Estimates for ideal, clean interfaces

surrogate r2SCAN+rVV10 run on orthorhombic V2B3(010)/tetragonal TmOI(001) stack (remark: this method failed a lab check: work of separation) finished: work of separation (WoS) = 0.86 J/m²